Output of a DFT surrogate for possibly hypothetical materials.

With ML-DFT (r2SCAN), we obtain for monoclinic bismuth orthotantalate (P2/c) (calculated at 300 K) a phonon thermal diffusivity of 1.08 mm²/s.
Calculations on orthorhombic Ga$_4$S$_7$Sn (Pmn2$_1$) (calculated at 300 K) with ML-DFT (r2SCAN) yield a phonon thermal diffusivity of 1.56 mm²/s.
With ML-r²SCAN+rVV10, we obtain for monoclinic CdMgSeTe (Cc) (calculated at 300 K) a phonon thermal diffusivity of 3.31 mm²/s.
Calculations on hexagonal Al$_2$Ge$_2$O$_7$ (P6$_3$mc) (calculated at 300 K) with ML-DFT (r2SCAN) yield a phonon thermal diffusivity of 5.9 mm²/s.
With ML-DFT (r2SCAN), we obtain for C2NF (Fd-3m) (at 300 K) a phonon thermal diffusivity of 2.01 mm²/s.
Calculations on rhombohedral NbO$_6$ScZn$_2$ (R3) (calculated at 300 K) with ML-DFT (r2SCAN) yield a phonon thermal diffusivity of 1.07 mm²/s.
Calculations on triclinic Ag$_3$MnO$_8$P$_2$ (P$\bar{1}$) (calculated at 300 K) with ML-r²SCAN+U yield a phonon thermal diffusivity of 0.42 mm²/s.
Calculations on orthorhombic CaHf$_2$O$_6$Sn (Amm2) (calculated at 300 K) with ML-DFT (r2SCAN) yield a phonon thermal diffusivity of 1.90 mm²/s.
Calculations on K6MgS4 (P63mc) (at 300 K) with ML-r²SCAN+rVV10 yield a phonon thermal diffusivity of 1.02 mm²/s.
Calculations on rhombohedral Co$_2$Ni$_5$O$_{17}$S$_4$V (R3) (calculated at 300 K) with ML-r²SCAN+U yield a phonon thermal diffusivity of 1.54 mm²/s.
With ML-r²SCAN+rVV10, we obtain for trigonal Cu$_2$Ge$_2$Te$_3$ (P3$_1$) (calculated at 300 K) a phonon thermal diffusivity of 1.28 mm²/s.
Calculations on Sr3AsP (P21/c) (at 300 K) with ML-DFT (r2SCAN) yield a phonon thermal diffusivity of 1.16 mm²/s.
With ML-DFT (r2SCAN), we obtain for monoclinic BK$_3$O$_3$ (P2$_1$/c) (calculated at 300 K) a phonon thermal diffusivity of 0.47 mm²/s.
With ML-DFT (r2SCAN), we obtain for monoclinic Ca$_3$N$_6$SnTi$_2$ (C2/m) (calculated at 300 K) a phonon thermal diffusivity of 1.79 mm²/s.
Calculations on Ba6YSc2B4SbO18 (R-3) (at 300 K) with ML-DFT (r2SCAN) yield a phonon thermal diffusivity of 0.73 mm²/s.
Calculations on cubic Ge$_2$IMgNa$_3$O$_6$ (Fd$\bar{3}$) (calculated at 300 K) with ML-DFT (r2SCAN) yield a phonon thermal diffusivity of 0.72 mm²/s.
With ML-DFT (r2SCAN), we obtain for trigonal Ge$_2$K$_2$Ni$_2$O$_7$ (P$\bar{3}$1m) (calculated at 300 K) a phonon thermal diffusivity of 2.23 mm²/s.
With ML-DFT (r2SCAN), we obtain for cubic HfRuTe (F$\bar{4}$3m) (calculated at 300 K) a phonon thermal diffusivity of 8.9 mm²/s.
With ML-DFT (r2SCAN), we obtain for monoclinic samarium orthoniobate (P2/c) (calculated at 300 K) a phonon thermal diffusivity of 2.82 mm²/s.
With ML-r²SCAN+U, we obtain for tetragonal CrO$_6$PV (P4$_2$nm) (calculated at 300 K) a phonon thermal diffusivity of 7.2 mm²/s.
Calculations on Ba2In(OH)7 (C2/c) (at 300 K) with ML-DFT (r2SCAN) yield a phonon thermal diffusivity of 0.80 mm²/s.
Calculations on monoclinic Ge$_5$Mg$_2$N$_8$ (Cc) (calculated at 300 K) with ML-DFT (r2SCAN) yield a phonon thermal diffusivity of 8.0 mm²/s.
Calculations on LiCoCl3 (I-4c2) (at 300 K) with ML-r²SCAN+U+rVV10 yield a phonon thermal diffusivity of 1.51 mm²/s.
With ML-r²SCAN+U, we obtain for trigonal CaO$_3$Pd (P3$_1$) (calculated at 300 K) a phonon thermal diffusivity of 3.46 mm²/s.